Machine-learning estimates, not calculations

{"formula": "4H-silicon carbide", "case": "carbon-vacancy-assisted migration of carbon-site hydrogen, singly negative", "xc": "ML-predicted HSE", "migration barrier [eV]": 2.97}